# Values estimated by a neural network for real and hypothetical materials (not first-principles results)

When a Nb3Ga/SiGe(100) stack is calculated with ML-r2SCAN with HSE06 band edges (remark: this method failed a lab check), the hole barrier height is 0.51 eV.